Formula; Symmetry; Case; Functional; Result
Y12Ge5S28; P1; temperature: 300; ML-r²SCAN; direction-averaged phonon thermal conductivity of the isotopically pure crystal at 300 K from the Boltzmann transport equation with r2SCAN 1.06 W/(m·K)
Sr2ZnTe3; Cc; -; ML-r2SCAN+rVV10; direction-averaged phonon thermal conductivity of the isotopically pure crystal at 300 K from the Boltzmann transport equation with r2SCAN 0.65 W/(m·K)
Bi8In7AlO24; P1; 300 K; ML-r²SCAN; lattice contribution to thermal conductivity in the isotopically pure limit 1.82 W/(m·K)
Sr2Ru3O10; P1; -; ML-r²SCAN; direction-averaged phonon thermal conductivity of the isotopically pure crystal at 300 K from the Boltzmann transport equation with r2SCAN 1.64 W/(m·K)
Ca2InAlTe5; Cmc2_1; 300 K; ML-r2SCAN+rVV10; lattice contribution to thermal conductivity in the isotopically pure limit 0.67 W/(m·K)
ScHO; Pnma; temperature: 300; ML-r²SCAN; direction-averaged phonon thermal conductivity of the isotopically pure crystal at 300 K from the Boltzmann transport equation with r2SCAN 11.9 W/(m·K)
CaMg7O8; P3m1; -; ML-r²SCAN; direction-averaged phonon thermal conductivity of the isotopically pure crystal at 300 K from the Boltzmann transport equation with r2SCAN 25.6 W/(m·K)
Cs2Ra2SbAsO6; P21; temperature: 300; ML-r²SCAN; direction-averaged phonon thermal conductivity of the isotopically pure crystal at 300 K from the Boltzmann transport equation with r2SCAN 0.47 W/(m·K)
Sr3MnTiO7; I4mm; 300 K; ML-r2SCAN+U; lattice contribution to thermal conductivity in the isotopically pure limit 6.3 W/(m·K)
Rb2ZrF6; P-62m; 300 K; ML-r²SCAN; lattice contribution to thermal conductivity in the isotopically pure limit 1.41 W/(m·K)
Al5As3Te3; Cm; temperature: 300; ML-r²SCAN; direction-averaged phonon thermal conductivity of the isotopically pure crystal at 300 K from the Boltzmann transport equation with r2SCAN 11.6 W/(m·K)
NbIF4; C2/m; 300 K; ML-r²SCAN; lattice contribution to thermal conductivity in the isotopically pure limit 1.45 W/(m·K)